Estimates for ideal, clean interfaces

1. lithium (110) [Im-3m] on top of neodymium disulfide (100) [P21/c]: surrogate r2SCAN+rVV10 (remark: this method failed a lab check: work of separation) work of separation 1.3 J m-2
2. Pd7Se2 (001) [P21/c] on top of dizirconium silicide (101) [I4/mcm]: surrogate r2SCAN+rVV10 work of separation 3.93 J m-2
3. P-6m2 WC(10-10) on I41md NbAs(001): surrogate r2SCAN+rVV10 work of separation 5.07 J m-2
4. yttrium dihydride (111) [Fm-3m] on top of molybdenum diphosphide (010) [Cmc21]: surrogate r2SCAN+rVV10 work of separation 1.99 J m-2
5. HfRu (111) [Pm-3m] on top of cobalt aluminide (110) [Pm-3m]: surrogate r2SCAN+rVV10 work of separation 4.26 J m-2
6. P6/mmm HfB2(11-20) on Cmcm Ta3N5(110): surrogate r2SCAN+rVV10 (remark: this method failed a lab check: work of separation) work of separation 3.56 J m-2
7. V3B2 (110) [P4/mbm] on top of Ti2GaC (0001) [P63/mmc]: surrogate r2SCAN+rVV10 work of separation 5.42 J m-2
8. Cmcm HfGe2(010) on Pm-3m VRh3(110): surrogate r2SCAN+rVV10 work of separation 4.62 J m-2